Surrogate-model predictions for known or invented materials.

[ML-HSE] BaBe3Mg8Te12 [P3m1]: refractive index = 2.36
[ML-HSE] Be5Hg5S4Se2Te4 [P-1]: refractive index = 2.79
[ML-HSE] AlInSe4Zn [I-4]: refractive index = 2.46
[ML-r2SCANh, of the electrons alone, at long wavelengths] BaMnS5Sc2 [Cmc21]: refractive index = 2.48
[ML-r2SCAN+U+rVV10 and HSE06] Cl3Fe3I8KZr [P-1]: refractive index = 1.99
[ML-HSE] Cu2O2STeY2 [P4mm]: refractive index = 2.60
[ML-HSE] C5Cs3F17Hg3O11Ta2 [P21/m]: refractive index = 1.526
[ML-HSE] FOY [R-3m]: refractive index = 1.76